Estimated by a model fitted to DFT

Q: What does surrogate r2SCAN+rVV10 give for P63/mmc ZrNi3(0001) on Pmmn Ag3Sn(100)?
A: The work of separation is 2.67 J/m².

Task: estimate the surrogate r2SCAN+rVV10 result for a hexagonal Re(10-10)/hexagonal SrPd5(10-10) junction.
Answer: work of separation 4.42 J/m²

Task: estimate the surrogate r2SCAN+rVV10 result for a tetragonal Ni3P(110)/body-centered tetragonal In(001) junction.
Answer: work of separation 1.94 J/m²

Q: What does surrogate r2SCAN+rVV10 give for a cubic Xe(100)/cuprite Cu2O(111) junction?
A: The work of separation is 0.25 J/m².

Task: estimate the surrogate r2SCAN+rVV10 result for a hexagonal Mg(10-11)/orthorhombic Ag3Sn(001) junction.
Answer: work of separation 1.64 J/m²

Task: estimate the surrogate r2SCAN+rVV10 result for an orthorhombic Ca2SnO4(010)/tetragonal Ba2ZnN2(110) junction.
Answer: work of separation 1.48 J/m²

Q: What does surrogate r2SCAN+rVV10 give for Ir(111) deposited on CaTiO3(001) (remark: this method failed a lab check: a work of adhesion's change between two substrates)?
A: The work of separation is 1.16 J/m².

Task: estimate the surrogate r2SCAN+rVV10 result for P-3m1 Sm2O2S(0001) on Pna21 MgGeN2(100).
Answer: work of separation 1.54 J/m²

Q: What does surrogate r2SCAN+rVV10 give for a C15 YPt2(100)/rhombohedral LaAlO3(01-12) junction (remark: this method failed a lab check: work of separation)?
A: The work of separation is 3.27 J/m².

Task: estimate the surrogate r2SCAN+rVV10 result for a hexagonal Zr(0001)/B2 ErMg(100) junction.
Answer: work of separation 2.59 J/m²

Task: estimate the surrogate r2SCAN+rVV10 result for Fm-3m Cu(110) on R-3c Cr2O3(01-12) (remark: this method failed a lab check: work of separation).
Answer: work of separation 1.66 J/m²

Q: What does surrogate r2SCAN+rVV10 give for a hcp Os(0001)/orthorhombic Si2N2O(110) junction (remark: this method failed a lab check: work of separation)?
A: The work of separation is 2.38 J/m².

Q: What does surrogate r2SCAN+rVV10 give for a tetragonal TaO2(100)/cubic TlBr(110) junction (remark: this method failed a lab check: work of separation)?
A: The work of separation is 0.44 J/m².

Q: What does surrogate r2SCAN+rVV10 give for a hexagonal PtSn(10-10)/hexagonal NbB2(0001) junction?
A: The work of separation is 3.32 J/m².

Task: estimate the surrogate r2SCAN+rVV10 result for a trigonal MgBe2N2(10-11)/rhombohedral InGaZnO4(11-20) junction.
Answer: work of separation 1.58 J/m²

Task: estimate the surrogate r2SCAN+rVV10 result for a monoclinic As2Te3(001)/orthorhombic YFeO3(100) junction.
Answer: work of separation 0.61 J/m²

Task: estimate the surrogate r2SCAN+rVV10 result for a C15 ScNi2(110)/tetragonal MnF2(100) junction (remark: this method failed a lab check: work of separation).
Answer: work of separation 2.24 J/m²

Q: What does surrogate r2SCAN+rVV10 give for an orthorhombic PbO(100)/TiO2(110) (P4_2/mnm) junction?
A: The work of separation is 0.39 J/m².

Q: What does surrogate r2SCAN+rVV10 give for a hexagonal Sr(10-10)/trigonal CaCd2Sb2(01-11) junction (remark: this method failed a lab check: work of separation)?
A: The work of separation is 1.43 J/m².

Task: estimate the surrogate r2SCAN+rVV10 result for an orthorhombic BaCu2Se2(101)/rhombohedral Ba2NF(0001) junction.
Answer: work of separation 1.13 J/m²

Task: estimate the surrogate r2SCAN+rVV10 result for an orthorhombic CaNb2O4(100)/cubic CdSe(100) junction.
Answer: work of separation 0.88 J/m²

Q: What does surrogate r2SCAN+rVV10 give for I4/mmm Pt2Si(100) on I41/amd YSi2(001)?
A: The work of separation is 2.91 J/m².

Q: What does surrogate r2SCAN+rVV10 give for R-3m PdCoO2(01-12) on P-1 CaGe2O5(010) (remark: this method failed a lab check: work of separation)?
A: The work of separation is 1.06 J/m².

Task: estimate the surrogate r2SCAN+rVV10 result for Al(001) deposited on N-terminated tungsten carbide-type TaN(0001) (remark: this method has passed no lab check, and failed one on pairs that react).
Answer: work of separation 4.77 J/m²

Q: What does surrogate r2SCAN+rVV10 give for a cubic Nb3Sn(110)/fcc Al(110) junction?
A: The work of separation is 4.34 J/m².

Q: What does surrogate r2SCAN+rVV10 give for an orthorhombic Pd2B(101)/hexagonal WC(10-10) junction?
A: The work of separation is 3.14 J/m².

Q: What does surrogate r2SCAN+rVV10 give for a trigonal Ti3O(0001)/trigonal CaMg2As2(0001) junction (remark: this method failed a lab check: work of separation)?
A: The work of separation is 1.7 J/m².

Q: What does surrogate r2SCAN+rVV10 give for Fddd TiSi2(111) on I4/mcm SrS2(100) (remark: this method failed a lab check: work of separation)?
A: The work of separation is 1.54 J/m².

Q: What does surrogate r2SCAN+rVV10 give for a fcc Co(110)/Chevrel-phase Mo3Te4(10-11) junction?
A: The work of separation is 1.64 J/m².

Q: What does surrogate r2SCAN+rVV10 give for a tetragonal Nb5Se4(100)/hexagonal Tc(0001) junction?
A: The work of separation is 1.69 J/m².

Task: estimate the surrogate r2SCAN+rVV10 result for a hexagonal NiSb(10-10)/cementite-type Cr3C(011) junction.
Answer: work of separation 3.03 J/m²

Q: What does surrogate r2SCAN+rVV10 give for a hexagonal BeO(11-20)/rhombohedral Ca2Pt3O8(0001) junction?
A: The work of separation is 0.52 J/m².